# Estimates from a network trained on simulations for possibly hypothetical materials (not first-principles results)

crystal	symmetry	case	functional	surface energy [J/m2]
Np2Te5(001) slab	P42/nmc, no. 137	-	ML-r2SCAN	0.3
As14H24	C2/m	(11-1) surface	ML-r²SCAN+rVV10	0.1
TbPd2AsPt	P4/nmm	(111) surface	ML-r2SCAN	1.2
Sr6La3Co2NiV6O27(11-22) slab	P-31m, no. 162	-	ML-r2SCAN	1.1